At the ML-DFT-r2SCAN level, Sc9In3Pb4O4 in P4/nmm shows a plasma frequency of 2.75 eV.